Machine-learning estimates, not calculations

| Compound | Method | Remark | Result |
|---|---|---|---|
| RuO2 (100) deposited on LaRh (010) | ML-predicted r2SCAN+rVV10 | - | work of separation per unit area 2.64 J m-2 |
| WSi2 (001) deposited on InGaZnO4 (11-20) | ML-predicted r2SCAN+rVV10 | this method failed a lab check: work of separation | work of separation per unit area 2.55 J m-2 |
| interface between Al3Sc (111) and MoC (10−11) (tungsten carbide structure) | ML-predicted r2SCAN+rVV10 | this method has passed no lab check, and failed one on pairs that react | interface separation energy 3.35 J m-2 |
| C2/m Ni3Sn4(001) on Fm-3m Pt(100) | ML-predicted r2SCAN+rVV10 | - | work of separation per unit area 4.18 J m-2 |